Surrogate-model predictions for real and hypothetical materials:

RhB26N27 (P-1)
functional: ML-r2SCAN+rVV10
heat of formation: -1.29 eV atom⁻¹

Ca2AlSi4NiSn (I4/mmm, tetragonal)
functional: ML-r²SCAN
heat of formation: -0.38 eV atom⁻¹

TaTiMgNaO6 (P21, monoclinic)
functional: ML-HSE
heat of formation: -2.89 eV atom⁻¹

intermetallic NbRuSn (P4/m, tetragonal)
functional: ML-r²SCAN
heat of formation: -0.20 eV atom⁻¹